{"compound": "Sc3Zn2Al", "space_group": "Cmmm", "method": "ML-DFT-r2SCAN", "imaginary part of the dielectric constant due to interband transitions at 5 eV": 7.15}
{"compound": "Y2Mg5Al2Cu3Ge2", "space_group": "No. 107", "method": "ML-DFT-r2SCAN", "imaginary part of the dielectric constant due to interband transitions at 5 eV": 6.48}
{"compound": "Zr2Ga", "space_group": "No. 139", "method": "ML-DFT-r2SCAN", "imaginary part of the dielectric constant due to interband transitions at 5 eV": 8.6}
{"compound": "Sr2Ga2In3", "space_group": "No. 12", "method": "ML-DFT-r2SCAN", "imaginary part of the dielectric constant due to interband transitions at 5 eV": 3.96}